Estimates from a network trained on simulations for known or invented materials:

## Lu2V2O7 (Fd-3m)
ML-r2SCAN+U results
conduction-band effective mass: 0.74 m_e